These calculated values have been blurred a little, so none is exact.

Approximate HSE06 | Se in place of Ge or Si at the interface of Si0.5Ge0.5 on Ge(001) (1.55×10¹⁴ per cm²) (remark: the alloy is an ordered stand-in) | dopant energy difference (Si0.5Ge0.5 interior minus Ge interior) | about -0.09 eV
Approximate HSE06 predicts the association energy for neutral defects (energy released on pairing) for the Al–Mg complex (AlTi–MgTi) in tetragonal strontium titanate (I4/mcm, No. 140) (remark: sensitive to the host's soft mode; the perfect host can distort, which the reference lacks; the host may rearrange around Al_Ti–Mg_Ti(0); the host may rearrange around Mg_Ti(0)) to be 0.35 eV.
Q: What is the approximate r2SCAN impurity segregation energy (interface minus bulk Al0.25Ga0.75N) for Ge in place of Al or Ga at the interface of Al0.25Ga0.75N on GaN(0001) (0.95×10¹⁴ per cm²)? A: -0.12 eV.
System: In2Se3-tet/ZrSeS bilayer; functional: approximate r²SCAN+rVV10 with HSE06 band edges; conduction band discontinuity ΔE_c (positive if higher in In2Se3-tet): 0.8 eV.
